Q: What does ML-r2SCAN+rVV10 give for 1L-GaS in contact with Ag(100)?
A: The unrelaxed W_sep is 0.47 J m-2.

Q: What does ML-r2SCAN+U give for Co₃OF₅ (space group Cm, No. 8)?
A: The predicted E_gap is 1.14 eV.

Q: What does ML-HSE06 + spin-orbit coupling give for CdS0.75Te0.25/In0.375Al0.25Ga0.375As0.25Sb0.75 on InP(110) (remark: this method failed a lab check)?
A: The band offset CBM(In₀.₃₇₅Al₀.₂₅Ga₀.₃₇₅As₀.₂₅Sb₀.₇₅) − CBM(CdS₀.₇₅Te₀.₂₅) is 0.56 eV.

Q: What does ML-DFT (r2SCAN) give for Lu₁₆Zr₃Co₄W (space group P1, No. 1)?
A: The unscreened plasma frequency is 1.36 eV.

Task: estimate the ML-hybrid DFT (HSE06) result for AgHg₂GaSe₄ (space group I-42m, No. 121).
Answer: low-frequency dielectric constant 16.6

Q: What does ML-r2SCAN+rVV10 give for amorphous 71.8ZnO-28.2Ta₂O₅ (mol%) (remark: a learned potential made the glass)?
A: The energy of formation is -2.43 eV atom⁻¹.

Q: What does ML-DFT (r2SCAN) give for PdCuZn₂ (space group P4/mmm, No. 123)?
A: The bulk elastic modulus is 148 GPa.

Q: What does ML-r2SCAN with HSE06 band edges give for a TiZn₃/H-terminated diamond(110) Schottky contact (remark: this method failed a lab check)?
A: The barrier height ΦBn is 4.91 eV.

Q: What does ML-hybrid DFT (HSE06) give for K₂Cr₂AsS₃ (space group R-3m, No. 166)?
A: The predicted E_gap is 0.00 eV.

Q: What does ML-DFT (r2SCAN) give for a (100) slab of Y₄Rh₃ (space group I-43d, No. 220)?
A: The r²SCAN adsorption energy of H is -0.86 eV.

Q: What does ML-r2SCAN with hybrid band edges give for 1L-MoSe₂ covered by a-BeO₀.₆₁N₀.₂₆ (remark: a learned potential made the glass; this method failed a lab check)?
A: The conduction-band offset ΔEc (barrier for electrons) is 3.26 eV.

Q: What does ML-r2SCAN+rVV10 give for the C15 PrMg₂(100)/cubic LaPd₃(100) interface (remark: this method failed a lab check)?
A: The interfacial work of separation is 3.29 J m-2.

Q: What does ML-DFT (r2SCAN) give for V_Pd× in Ca₅Pd₆In (space group Immm, No. 71) (Pd-rich)?
A: The formation energy E_f is 0.89 eV.

Q: What does ML-r2SCAN+rVV10 give for a (101) slab of Sb₂Se₂S (space group Pnma, No. 62)?
A: The surface energy is 0.27 J m-2.

Q: What does ML-DFT (r2SCAN) give for CoMnSe₃ (space group C2/m, No. 12)?
A: The room-temperature resistivity is 118 uOhm cm.

Q: What does ML-DFT-PBEsol give for a (118) slab of YCuSnTe (space group P4/nmm, No. 129)?
A: The work function is 4.08 eV.

Task: estimate the ML-DFT (r2SCAN) result for the crystalline TaAlC₂/a-Al₂O₃ interface (remark: a learned potential made the glass).
Answer: rigid work of separation 1.67 J m-2

Task: estimate the ML-r2SCAN+rVV10 with HSE06 band edges result for Pm-3m BaZrO3(100) on R-3m GeSb2Te4(0001).
Answer: band offset VBM(BaZrO₃) − VBM(GeSb₂Te₄) -1.54 eV

Q: What does ML-DFT (r2SCAN) give for Mg(ClO3)2 (space group P21)?
A: The high-frequency dielectric constant is 2.47.

Task: estimate the ML-DFT (r2SCAN) result for HfZr2Ni4Sb4 (space group P-42m).
Answer: predicted E_gap 0.71 eV

Task: estimate the ML-r2SCAN+rVV10 result for Rb₅TlGaPdBr₉ (space group P1, No. 1).
Answer: electron band mass 6.2 m₀

Task: estimate the ML model of a dielectric-dependent hybrid + spin-orbit coupling result for the BiGaO₃/LaIn₀.₂₅Sc₀.₇₅O₃ heterojunction grown on AgSbO₃(001) (remark: this method failed a lab check).
Answer: band offset CBM(LaSc₀.₇₅In₀.₂₅O₃) − CBM(BiGaO₃) 2.35 eV

Q: What does ML-DD-r2SCANH give for YAl₂N₃ (space group Cmc2₁, No. 36)?
A: The predicted E_gap is 4.17 eV.

Task: estimate the ML-DFT (r2SCAN) result for an AuIn₂/InP(001) Schottky contact.
Answer: interfacial energy 0.76 J m-2